{"formula": "a-MgO-Y2O3 (molar ratio 75.8:24.2)", "xc": "ML-r2SCAN+rVV10", "remark": "a learned potential made the glass", "elastic modulus [GPa]": 116}
{"formula": "a-S65Te35", "xc": "ML-r2SCAN+rVV10", "remark": "a learned potential made the glass", "elastic modulus [GPa]": 14.5}
{"formula": "a-HfO2-SiO2-PbO-Y2O3 (molar ratio 73.7:11.6:9.5:5.3)", "xc": "ML-r2SCAN+rVV10", "remark": "a learned potential made the glass", "elastic modulus [GPa]": 119}
{"formula": "a-SnO2-Al2O3-TeO2 (molar ratio 72.7:13.6:13.6)", "xc": "ML-r2SCAN+rVV10", "remark": "a learned potential made the glass", "elastic modulus [GPa]": 125}